Values estimated by a neural network for materials that may not exist

Formula & Symmetry & Case & Method & Remark & Result \\
\hline
Rb$_3$PuO$_4$(OH)$_2$·3H$_2$O & C2/c & - & ML-r²SCAN & without LO-TO splitting & highest Γ-point phonon frequency 3664 cm^-1 \\
interface between Pt$_3$Sn (111) and HfSiO$_4$ (100) & - & - & ML-r2SCAN+rVV10 & this method failed a lab check & interfacial cleavage energy 0.82 J m-2 \\
hexagonal Si$_3$N$_4$ (10-10) with a hexagonal C (0001) overlayer, coincidence cell 2 & - & - & ML-r2SCAN+rVV10 & this method failed a lab check & work of separation (WoS) 0.35 J m-2 \\
CsK2CuO2 & P-1 & - & ML-HSE & - & predicted bandgap 2.83 eV \\
film of orthorhombic NiGe (101) on monoclinic Al$_2$Ge$_2$O$_7$ (11-1) & - & - & ML-r2SCAN+rVV10 with HSE06 band edges & this method failed a lab check & n-SBH 1.54 eV \\
PbHf$_{0.25}$Sn$_{0.75}$O$_3$–PbSnO$_3$ heterointerface (substrate: KNbO$_3$(001)) & - & - & an ML model of a dielectric-dependent hybrid + spin-orbit coupling & this method failed a lab check & VBM of PbHf$_{0.25}$Sn$_{0.75}$O$_3$ relative to PbSnO$_3$ 0.08 eV \\
C$_5$H$_{13}$N$_3$O$_3$ & Pccm & T = 300 K & ML-r2SCAN+rVV10 & - & monoisotopic lattice thermal conductivity 1.84 W/m-K \\
tetragonal BaSe$_3$ (100) with an orthorhombic TiSi (110) overlayer & - & - & ML-r2SCAN+rVV10 & this method failed a lab check & work of separation (WoS) 1.83 J m-2 \\
Zn5Si2Sn3Sb5As5 & Cc & at 300 K & ML-r2SCAN+rVV10 & - & monoisotopic lattice thermal conductivity 9.4 W/m-K \\
face-centered cubic Au & - & Sc as a dilute alloying solute & ML-r²SCAN & - & solution energy relative to the elemental solute -2.52 eV \\
HgZn3O4 & Pm & (310) surface & ML-r²SCAN & - & specific surface energy 0.84 J m-2 \\
Ga5AsP2Se2S & P21 & - & ML-HSE & - & predicted bandgap 2.13 eV \\